Estimates, from a fitted model

Columns: ML-estimated formation enthalpy per atom [eV/atom]; ML-estimated melting point [kelvin]; ML-estimated Debye temperature θ_D [kelvin]; ML-estimated rigidity modulus [GPa]
Ta₃.₈Sb₀.₂ | -0.07 2720 260 74
Co2RhGe | -0.25 1386 350 68
Sr(HO)2 | -2.0 1016 340 19.6
RuBr₀.₈₁O₀.₀₆₅S₀.₀₆₅ | -0.26 990 190 19.8
BaN₂Ta | -1.3 2144 290 58
Ca₄Cr₃Sb₃ | -0.68 1571 260 29.3
CaNi₄Si | -0.46 1580 420 63
CF₃Na | -2.2 435 280 8.8
CdO₈Te₅ | -1.1 996 250 27.2
TbFeHg3BMo | -0.22 1258 230 48.6
FGe | -1.5 476 210 10.9
MoO₆Se | -1.3 707 320 25.6
NbAl₁.₅₃Cu₀.₄₇ | -0.46 1824 530 108
AlNiPt₃Sb₂ | -0.58 1293 220 41.4
LaRu₅ (P6/mmm, hexagonal) | 0.01 1974 290 67
I₂O₆Pb | -0.62 814 200 16.9
Ti₀.₉₄Br₀.₀₆H₁.₅ (Fm3̄m, cubic) | -0.50 1393 600 55
Na₀.₉₅Ca₀.₀₅Al₁.₀₉Si₂.₉₁O₈ | -3.2 1517 550 38.0
IrLuO₃ | -2.3 2020 340 79
Ag₃F₁₀H₃OW | -1.8 462 170 7.2
AsH₃ | 0.13 221 180 4.29
CoGaLa₂O₆ | -2.8 2003 440 76
O₇Pt₁₆ (I4̄3m, cubic) | -0.14 1421 220 50.0
CaO₁₃SnV₄ | -2.4 1247 380 26.4
MgO₆Si₂Zn | -2.9 1607 650 77
GdH₄Na | -0.52 1000 370 27.0
ErH₃ | -0.62 1383 420 56
Ni₁₃Tl₉ | 0.03 1064 230 37.4